# ML estimates for possibly hypothetical materials

ML-r²SCAN run on Ti3SiC2/GaAs(110) metal-semiconductor junction finished: specific interfacial energy = -0.72 J/m^2
ML-r²SCAN run on HfGe on AlGaAs2(001) finished: specific interfacial energy = 0.67 J/m^2
ML-r²SCAN run on TiRh3/AlN(10-10) metal-semiconductor junction finished: specific interfacial energy = 2.10 J/m^2
ML-r²SCAN run on LaSe on diamond(001) finished: specific interfacial energy = 4.22 J/m^2
ML-r²SCAN run on Cr/Si(111) metal-semiconductor junction, with segregated Zr finished: specific interfacial energy = 0.50 J/m^2
ML-r²SCAN run on Ti3Pt/InP(001) metal-semiconductor junction finished: specific interfacial energy = -0.37 J/m^2
ML-r²SCAN run on RhSi/Ga2AsSb(001) metal-semiconductor junction finished: specific interfacial energy = 1.05 J/m^2
ML-r²SCAN run on ScB12/AlGaN2(0001) metal-semiconductor junction finished: specific interfacial energy = 0.17 J/m^2